Surrogate-model predictions

{"formula": "Zr2Se(010) deposited on Ti8C5(0001)", "xc": "ML-estimated r2SCAN+rVV10", "W_sep [J m-2]": 4}